Output of a DFT surrogate for possibly hypothetical materials:

compound  space group  method  electron density of states mass [m_e]
Cl7CsSb2  P-1  ML-r²SCAN+rVV10  2.51
CdIn6Se10  C2  ML-r²SCAN+rVV10  0.161
RbCeO2  Immm  ML-r²SCAN+rVV10  0.72
AcCsO7Sb2  P4/mmm  ML-r2SCAN  0.36
Cl5H11P3V  Pnma  ML-r²SCAN+U+rVV10  10.0
P2S3  I-43m  ML-r²SCAN+rVV10  3.4
Ac2LiO6Sb  C2/m  ML-r2SCAN  0.51
Rb2Ni2CoS4  Fmmm  ML-r2SCAN  2.9
AsBr15In6LuTl3  P-1  ML-r²SCAN+rVV10  1.60
BrGe20H15N2OS  P-1  ML-r²SCAN+rVV10  1.36
AcAs2O8Y  P-3m1  ML-r2SCAN  0.50
K5La3SiS10  Pmm2  ML-r²SCAN+rVV10  1.83
F5LiOTe  P-1  ML-r2SCAN  1.16
C14H16Cl2PtSe2  P-1  ML-r²SCAN+rVV10  5.4
AlBeGaTe4  I-4  ML-r²SCAN+rVV10  0.63
BaCa2O3  Cmcm  ML-r2SCAN  0.82
B4N10Sr9  C2/m  ML-r2SCAN  0.42
RbFeHgS4  I-43d  ML-r²SCAN+rVV10  3.0
Na3BiCl6  P42/m  ML-r²SCAN+rVV10  2.65
FGdO47Sn23  Amm2  ML-r2SCAN  0.235
InNa3P2  Ibam  ML-r2SCAN  0.188
AgSbSnTe3  C2/m  ML-r²SCAN+rVV10  0.53
C11H10Cl2AgIN2O2  P-1  ML-r²SCAN+rVV10  6.5
La2Zr2O7  C2/m  ML-r2SCAN  0.56